Estimates, from a fitted model

Columns: ML-estimated phononic thermal conductivity [W/mK]; ML-estimated volume per atom [Å³ per atom]; ML-estimated highest phonon frequency [cm⁻¹]; ML-estimated enthalpy of formation [eV per atom]
HoMn₀.₆Fe₀.₄O₃ = 3.72 11.5 654 -2.96
SnSbSe₃ = 0.79 27 232 -0.35
Ce₀.₉₁Fe₃.₉₅Sb₁₁.₉₇Ni₀.₀₅ = 1.52 22 259 -0.23
As₂GeTe = 2.00 24 237 -0.10
Ta₀.₄₇W₀.₅₃B = 40.1 10.6 679 -0.63
SmPdSb = 3.57 23 168 -1.21
Pb₀.₆₃Sn₀.₃₇Se = 1.34 28 49.0 -0.47
CrSiAg₃ = 1.68 16.3 310 0.04